# Learned estimates of DFT results for possibly hypothetical materials (not simulated directly)

* film of rhombohedral RbDyS2(10-11) on tetragonal BaTiO3(100): ML-r²SCAN+rVV10 (remark: this method failed a lab check) work of separation 0.71 J/m²
* film of AlB2-type ThNi2(10-10) on tetragonal WB(001): ML-r²SCAN+rVV10 (remark: this method failed a lab check) work of separation 4.62 J/m²
* film of D0a TaNi3(010) on tetragonal TiAl3(001): ML-r²SCAN+rVV10 (remark: this method failed a lab check) work of separation 4.92 J/m²
* film of monoclinic Sr2Ru3O10(10-1) on monoclinic Al2O3(100): ML-r²SCAN+rVV10 (remark: this method failed a lab check) work of separation 0.90 J/m²